Machine-learning estimates, not calculations

| crystal | method | work of separation [J/m2] |
|---|---|---|
| hexagonal Ti2InN(0001) covered by orthorhombic Nb2C(011) | surrogate r2SCAN+rVV10 | 3.7 |
| Pm-3m TbHg(111) on Fm-3m Cu(110) | surrogate r2SCAN+rVV10 | 2.7 |